Estimated by a model fitted to DFT

formula; space group; system; method; remark; result
monoclinic HfO2; -; defect pair of a Si-on-O substitution and a Si-on-Hf substitution (Si_O–Si_Hf); surrogate HSE06; -; complex binding energy (positive means attraction) for Fermi energy at the conduction band edge 0.51 eV
bixbyite In2O3; -; defect pair of a W-on-In substitution and a Mo-on-In substitution (W_In–Mo_In); ML-HSE06; shallow levels aren't counted; (6+/5+) CTL above the VBM 0.87 eV
B4 ZnO; -; defect pair of a Li interstitial and a Sn-on-Zn substitution (Li_i–Sn_Zn); ML-predicted HSE06; -; complex binding energy (positive means attraction) for Sn_Zn• + Li_i• + e⁻ ⇌ (Sn_Zn–Li_i)• 0.06 eV
θ-Al2O3; C2/m; defect pair of a Na interstitial and a Re-on-Al substitution (Na_i–Re_Al); ML-predicted HSE06; shallow levels aren't counted; (0/−) CTL above the VBM 6.34 eV
tetragonal SrTiO3; I4/mcm; defect pair of a Cr interstitial and a Ti monovacancy (Cr_i–V_Ti); ML-estimated HSE06; -; complex binding energy (positive means attraction) for V_Ti′′′′ + Cr_i••• ⇌ (V_Ti–Cr_i)′ 2.33 eV
3C-SiC; F-43m; P on Si's site next to interstitial F; ML-predicted HSE06; -; complex binding energy (positive means attraction) for Fermi energy at the conduction band edge 0.41 eV
rutile GeO2; -; V_O-mediated Se_O diffusion, q = +2; ML-estimated r2SCAN; -; migration barrier 2.71 eV
zincblende CdTe; F-43m; defect pair of a Te monovacancy and a Nb-on-Cd substitution (V_Te–Nb_Cd); estimated HSE06; -; complex binding energy (positive means attraction) for neutral pair from neutral constituents 0.39 eV
2H-WS2; P63/mmc; defect pair of a Si-on-W substitution and a Ba-on-W substitution (Si_W–Ba_W); ML-estimated HSE06; shallow levels aren't counted; (−/2−) CTL above the VBM 0.8 eV
cubic Y2O3; Ia-3; C on O's site next to Sn on Y's site; ML-HSE06; shallow levels aren't counted; (3+/+) CTL above the VBM 2.92 eV
monoclinic ZrO2; -; V_Zr-mediated Fe_Zr diffusion, q = 0; ML-predicted HSE06; -; migration barrier 3 eV
wurtzite AlN; P63mc; Y on Al's site next to interstitial Fe; ML-estimated HSE06; -; complex binding energy (positive means attraction) for Y_Al× + Fe_i× + e⁻ ⇌ (Y_Al–Fe_i)′ 0.4 eV